Estimated by a model fitted to DFT

bixbyite Y2O3, As_O–V_O pair, q = -1 by estimated HSE06 => energy barrier for diffusion (excluding formation) 3.02 eV
rutile TiO2, Ni on interstitial sites, q = 0 by surrogate r2SCAN => energy barrier for diffusion (excluding formation) 0.66 eV
monoclinic ZrO2, empty Zr lattice site next to interstitial F by ML-HSE06 (remark: shallow levels aren't counted) => -3/-5 ionization level above the VBM 2.71 eV
zinc-blende SiGe, Sn_Ge-O_i complex, an ordered alloy by ML-estimated HSE06 => energy gain upon Sn_Ge(0) + O_i(0) → Sn_Ge–O_i(0) 0.02 eV
argutite (GeO2), N_O-Na_Ge complex by surrogate HSE06 (remark: shallow levels aren't counted) => transition level above valence band (-2/-3) 2.08 eV
2H-AlN, Sb on Al's site next to interstitial Cr by ML-estimated HSE06 (remark: shallow levels aren't counted) => transition level above valence band (0/-1) 5.03 eV
HfZrO4 [Pc], Si_Hf substitutional defect paired with In substituting for Hf at nearest-neighbour distance, an ordered alloy by ML-estimated HSE06 (remark: shallow levels aren't counted) => E(0/-1) − E_VBM 1.13 eV
monoclinic Ga2O3, Te_O-Li_i complex by ML-estimated HSE06 => energy lowering upon pairing, Te_O(+2) + Li_i(+1) → Te_O–Li_i(+3) -0.32 eV